Machine-learning estimates, not calculations

surrogate r2SCAN+rVV10 run on tetragonal tungsten trioxide (001)/tetragonal bismuth oxybromide (001) finished: work of separation = 0.3 J/m²
surrogate r2SCAN+rVV10 run on I4/mmm Gd2BiO2(103) on Pnma MoO3(100) (remark: this method failed a lab check: work of separation) finished: work of separation = 1.6 J/m²